These calculated values have been blurred a little, so none is exact

Q: What does approximate hybrid DFT (HSE06) give for the complex formed by C replacing O and S replacing O in α-quartz O2Si (remark: C_O–S_O(+3) may not be converged; S_O(+2) may not be converged; the host may rearrange around S_O(+2))?
A: The complex binding energy (EF at the VBM, isolated defects minus complex) is 0.7 eV.

Task: estimate the approximate hybrid DFT (HSE06) result for the complex formed by F replacing O and Sc replacing Hf in ferroelectric orthorhombic HfO2.
Answer: complex binding energy (F_O^{•} + Sc_Hf^{×} ⇌ (F_O–Sc_Hf)^{•}, isolated defects minus complex) 0.41 eV

Q: What does approximate hybrid DFT (HSE06) give for the complex formed by Si replacing Al and a H interstitial in θ-Al2O3 (C2/m, no. 12)?
A: The complex binding energy (Si_Al^{•} + H_i^{•} ⇌ (Si_Al–H_i)^{••}, isolated defects minus complex) is -0.43 eV.

Task: estimate the approximate hybrid DFT (HSE06) result for the complex formed by Li replacing Ga and the N vacancy in wurtzite GaN.
Answer: complex binding energy (EF at the CBM, isolated defects minus complex) 1.87 eV

Task: estimate the approximate hybrid DFT (HSE06) result for the complex formed by the Hf vacancy and the O vacancy in ordered Hf0.5Zr0.5O2 (Pc, no. 7) (compositionally ordered alloy) (remark: v_Hf–v_O(-6) may not be converged; v_Hf can rearrange into a lower defect).
Answer: complex binding energy (V_Hf′′′′ + V_O′′ ⇌ (V_Hf–V_O)′′′′′′, isolated defects minus complex) -0.43 eV

Q: What does approximate hybrid DFT (HSE06) give for the complex formed by Al replacing Zr and a H interstitial in monoclinic O2Zr?
A: The complex binding energy (Al_Zr′ + H_i^{•} ⇌ (Al_Zr–H_i)^{×}, isolated defects minus complex) is 0.87 eV.

Task: estimate the approximate hybrid DFT (HSE06) result for the complex formed by S replacing C and the Si vacancy in 4H-CSi (P63mc, no. 186) (remark: S_C–v_Si can rearrange into a lower defect; v_Si can rearrange into a lower defect).
Answer: complex binding energy (EF at the VBM, isolated defects minus complex) 2.48 eV